Values estimated by a neural network (not simulated directly)

| Compound | Theory | Remark | ΔE_v (MgS₀.₈₇₅Te₀.₁₂₅ relative to In₀.₂₅Al₀.₄₃₇₅Ga₀.₃₁₂₅As₀.₈₇₅P₀.₁₂₅) [eV] |
|---|---|---|---|
| MgTe₀.₁₂₅S₀.₈₇₅–In₀.₂₅Al₀.₄₃₇₅Ga₀.₃₁₂₅As₀.₈₇₅P₀.₁₂₅ heterointerface on a (001) InP substrate | ML-HSE06 with spin–orbit coupling | this method failed a lab check | -1.38 |